# Learned estimates of DFT results for materials that may not exist (not simulated directly)

non-crystalline silicon-antimony-tellurium (18 at.% Si, 32 at.% Sb and 50 at.% Te) by ML-r2SCAN+rVV10 (remark: a learned potential made the glass) → ρ 5.20 g/cm³
MnMgBi₂O₆ (P2₁/c), (10-1) face, from the bulk band edges by ML-DFT (r2SCAN) → IP 5.50 eV
non-crystalline tin-germanium-selenium (16 at.% Sn, 35 at.% Ge and 49 at.% Se) by ML-r2SCAN+rVV10 (remark: a learned potential made the glass) → E_form -0.20 eV per atom
MgB₂SnN₄ (Pna2₁) by ML-DFT (r2SCAN) → K_0 195 GPa
LaKF₄ (Pnma), (210) face by ML-DFT (r2SCAN) → IP 8.12 eV
ZnY₂Te₄ (Pnma), (210) face by ML-r2SCAN+rVV10 → surface energy per unit area 0.56 J m⁻²
Rh₃ScO₆ (Cmmm) by ML-r2SCAN+U → E_f -1.64 eV per atom
TcKN₂ (Cmce), (130) face by ML-DFT (r2SCAN) → work function 2.74 eV
AuSbSe₂ (Pnma), (100) face, from the bulk band edges by ML-r2SCAN+rVV10 → IP 5.21 eV
amorphous HfO₂ with a crystalline Ta₃Nb overlayer by ML-DFT (r2SCAN) (remark: a learned potential made the glass) → work of separation with slabs frozen at the interface geometry 3.24 J m⁻²
Ni₉VNb₂ (P4bm) by ML-DFT (r2SCAN) → predicted bandgap 0.00 eV
Pt₃NaO₆ (P4/ncc) by ML-DFT (r2SCAN) → shear modulus 67 GPa